Estimates from a network trained on simulations for materials that may not exist (not first-principles results):

compound & symmetry & method & result \\
\hline
Mg6RhSn intermetallic & No. 121 & ML-DFT-r2SCAN & total DOS at the Fermi energy calculated with SOC 0.335 per eV per atom \\
Co5Ga4Te2 & R-3m & ML-r2SCAN+rVV10 & bulk modulus B 63 GPa \\
Ca7ScPd2 intermetallic & No. 15 & ML-DFT-r2SCAN & atomic volume 33.3 Å3/atom \\
CrCo3Al2 intermetallic & No. 65 & ML-DFT-r2SCAN & mean sound speed 4.61 km s⁻¹ \\
Y3InS6 & Ia-3 & ML-r2SCAN and r2SCAN+rVV10 & high-frequency polarizability α∞ 37.6 Å³ per formula unit \\
CaPd2Al2 & P4/nmm & ML-DFT-r2SCAN & unscreened Drude plasma energy 5.16 eV \\
barium cerium telluride Ba4CeTe5 & No. 87 & ML-r2SCAN+rVV10 & imaginary relative permittivity (2nk) at 633 nm 0.5 \\
Ca2Pd3 intermetallic & No. 64 & ML-DFT-r2SCAN & ρλ 25.9 ×10⁻¹⁶ Ω m² \\
KLi3Tl3InI16 & No. 5 & ML-r2SCAN+rVV10 & Debye temp. 103 K \\
AcAsS3 & No. 19 & ML-DFT-r2SCAN & predicted ∂Eg/∂(ln V) 1.78 eV \\
BaKLiSeO2 & No. 63 & ML-r2SCAN+rVV10 and r2SCAN & electron Fröhlich coupling constant 3.33 \\
Sr3CeS7 & Imm2 & ML-r2SCAN+rVV10 & largest atomic magnetic moment 0.75 μ_B \\